Source of all values: a machine-learned model estimating the named method's output, not calculations or measurements. Some random noise has been added.

The estimated HSE06 value of the interstitial trapping energy for the complex formed when the H interstitial joins a vacancy whose nearest neighbours include four Sn in Si (remark: all defects neutral) is 1.42 eV.
Within estimated HSE06, the incremental binding energy (separate cluster and interstitial minus the combined complex, all neutral) for germanium containing the Zr interstitial attached to the dopant-decorated vacancy AlV comes to 2.78 eV.
The estimated HSE06 value of the defect-defect binding energy for a complex of one N atom in place of a host Si atom and a single Pt atom replacing Si at nearest-neighbour separation in SiGe (F-43m) (remark: all defects neutral) is 1.6 eV.
The estimated HSE06 number for the pair stabilization energy (energy saved by combining two neutral defects into a neutral complex) of SiGe, ordered as zinc blende (the real alloy is random) containing F on the Si sublattice and substitutional Cr on the Ge site as nearest neighbours is about 2.0 eV.
Estimated HSE06 | the F_i defect bound to a vacancy with two As on neighbouring lattice sites in silicon (remark: all defects neutral) | stepwise interstitial binding energy | about 2.9 eV
As for the nearest-neighbour configuration of Pd occupying one Ge site and the Co interstitial in SiGe, ordered as zinc blende (the real alloy is random), the neutral-state binding energy with estimated HSE06 comes out at 1.2 eV.
For the defect in silicon made by adding the Pd_i defect to the vacancy-centred Mg3V cluster (remark: all defects neutral), estimated HSE06 gives the stepwise interstitial binding energy as about 2.7 eV.
Applied to the nearest-neighbour pair of Na at an interstitial site and Zn substituting for Ge in SiGe, ordered as zinc blende (the real alloy is random), estimated HSE06 gives the pair dissociation energy (energy needed to split the neutral pair into isolated neutral defects) as 1.22 eV.
This section concerns a pair of adjacent defects in germanium comprising Y substituting for Ge and the Br_Ge substitutional defect, whose association energy (energy released on pairing, with all species neutral) in estimated HSE06 is 2.96 eV.
Based on estimated HSE06, the defect-defect binding energy for a complex of substitutional Cr and Sr occupying one Ge site at nearest-neighbour separation in germanium (remark: all defects neutral) is estimated at 1.6 eV.
At the estimated HSE06 level, the complex binding energy (sum of the two neutral formation energies minus that of the neutral pair) for one Mn atom in an interstitial position paired with a single Ni atom replacing Si at nearest-neighbour distance in SiGe (F-43m) is about 2.0 eV.
We report the estimated HSE06 binding energy for a defect pair in Ge (Fd-3m) with Al on a host lattice site next to the Fe-on-Ge substitution (remark: all defects neutral) as 0.2 eV.
The defect binding energy (pair and separate parts all uncharged, positive means bound) obtained with estimated HSE06 for the 1NN complex of one Ta atom in place of a host Si atom with Mg on the Ge sublattice in SiGe, ordered as zinc blende (the real alloy is random) is about 3.06 eV.
